Surrogate-model predictions

Formula, Method, Remark, Ideal work of separation [J/m^2]
cubic MgAl2O4 (110)/cubic SrTiO3 (100) stack, ML-estimated r2SCAN+rVV10, -, 1.6
hexagonal CuS (0001)/cubic Nb3Pt (111) stack, ML-estimated r2SCAN+rVV10, -, 4.1
hexagonal Zr5Ge3 (10-10)/hexagonal LaZn5 (10-10) stack, ML-estimated r2SCAN+rVV10, -, 3.1
Pnma Ca2Si(001) on P-3m1 Ho2O2Se(01-11), ML-estimated r2SCAN+rVV10, -, 1.1
hexagonal YSi2 (10-10)/CsCl-type ErMg (110) stack, ML-estimated r2SCAN+rVV10, -, 2.4
A15 Nb3Au (100)/orthorhombic LiC (011) stack, ML-estimated r2SCAN+rVV10, this method failed a lab check: work of separation, 1.9
Pnnm Ti2Se(010) on P63/mmc Lu(0001), ML-estimated r2SCAN+rVV10, -, 3
rock salt-type VN (110)–Ba (110) interface, ML-estimated r2SCAN+rVV10, "this method has passed no lab check, and failed one on pairs that react", 2.3
P-62m Pt2Ge(10-10) on I41/amd ThCl4(101), ML-estimated r2SCAN+rVV10, this method failed a lab check: work of separation, 0.5
Pm-3m LuPd(110) on F-43m GaAs(100), ML-estimated r2SCAN+rVV10, this method failed a lab check: work of separation, 2.1
orthorhombic Ti3B4 (001)/orthorhombic Si2N2O (110) stack, ML-estimated r2SCAN+rVV10, this method failed a lab check: work of separation, 2.6
Pmn21 WTe2(001) on C2/c BiVO4(110), ML-estimated r2SCAN+rVV10, this method failed a lab check: work of separation, 0.3
Pnnm Pd2B(101) on P63/mmc Ti(0001), ML-estimated r2SCAN+rVV10, -, 4.7
orthorhombic V3B4 (112)/hexagonal TaSi2 (0001) stack, ML-estimated r2SCAN+rVV10, -, 4.1
CrB-type TaB (111)/orthorhombic ScGe2 (010) stack, ML-estimated r2SCAN+rVV10, -, 3.4
cubic Laves phase YRh2 (110)/B1 MgO (100) stack, ML-estimated r2SCAN+rVV10, this method failed a lab check: work of separation, 1.2